Estimated by a model fitted to DFT

ML-predicted HSE06 gives Ti occupying one Ca site and As occupying one Ca site side by side in fluorite CaF2 a pair binding energy at total charge -3 of 1.32 eV.
ML-estimated HSE06 predicts that one Re atom in place of a host W atom in the first coordination shell of substitutional Hf on the W site in 2H-WSe2 in P63/mmc has an equilibrium binding energy at the conduction band's bottom of 0.46 eV.